A machine-learned model estimated all of the following values to approximate the stated functional; they are not calculations or measurements. Some random noise has been added.

Estimated binding energy (drop in energy from two distant neutral defects to one neutral pair) for the B vacancy next to interstitial Fe in BAs (ML-predicted HSE06): about 4.0 eV.
For Be(0001) bonded to Mo-ended rhombohedral MoB2-type MoB2(0001) with 1.1e15 N atoms per square centimetre in between (remark: this method has passed no lab check, and failed one on pairs that react), we find the ML-predicted r2SCAN+rVV10 relaxed film-substrate work of separation to be 3.5 J/m².
The ML-predicted HSE06 prediction for the pair binding energy of the nearest-neighbour configuration of Sr at a site normally held by Y and In occupying one Y site in Y2O3 (remark: all defects neutral) is 0.3 eV.
Result for the Au_i defect in the interfacial region of amorphous Hf2La2O7/Si(001) (remark: an idealized interface; a learned potential made the glass), ML-predicted r2SCAN level, minimum segregation energy (interface minus semiconductor interior, at the most favourable site): -1.84 eV.
Our ML-predicted r2SCAN estimate of the relaxed work of adhesion for a layer of Al3Sc(111) on a substrate of rock salt-type ZrC(001) with an amount of B equivalent to 0.70 ML sandwiched between them (remark: not checked against measurements) is about 2.7 J/m2.
Within ML-predicted r2SCAN, the relaxed separation work (lower of the values for leaving the impurity on the film or on the substrate) for SrMoO3(110) (cubic perovskite structure) covered first with 10.5 H atoms per square nanometre and then with Ag(001) (remark: not checked against measurements) comes to 0.4 J/m².
For a pair of adjacent defects in α-Al2O3 comprising Sb occupying one O site and the Li_i defect, the ML-predicted HSE06 binding energy (drop in energy from two distant neutral defects to one neutral pair) is 3.44 eV.
We report the ML-predicted r2SCAN dopant segregation energy (positive if the dopant prefers the semiconductor interior to every interface site) for interstitial F at the boundary between SiGe(001) and a film of Sr (remark: an idealized interface) as -3.8 eV.
Going by ML-predicted HSE06, the capture energy (drop in energy on adding one neutral interstitial to the neutral cluster) for an extra F atom between lattice sites bound to a vacancy decorated with one Zn on adjacent substitutional sites in silicon should be 2.95 eV.
Property: work of separation (relaxed separated slabs minus the joined interface, per unit area, with the impurity on its preferred side); system: Cu(001) on α-cristobalite-type SiO2(101) with Si impurities at 7.3e14 cm⁻² between them (remark: this method failed a lab check: a work of adhesion's change between two substrates); ML-predicted r2SCAN+rVV10 value: 0.4 J/m2.
Using ML-predicted r2SCAN, we find that the dopant segregation energy for Al occupying one Si site in the interfacial region of RhO2/Si(110) (remark: an idealized interface) is about -1.0 eV.
